Estimates, from a fitted model

For each compound: ML-estimated bulk modulus [gigapascals]; ML-estimated enthalpy of formation from the elements [eV/at.]; ML-estimated volume per atom [Å³]
SmO6: 32.9 -1.15 14.69
MnBiO2F (I4/mmm): 90 -1.94 14.00
Sb3TeI: 29.5 -0.13 34.3
Nb11(CuO15)2: 187 -2.67 11.66
NaGe2BiS6: 29.5 -0.56 23.6
PtNbTa: 261 -0.45 16.85
ScAs0.95V0.05O4: 165 -2.58 11.53
PHO2: 14.1 -1.64 12.69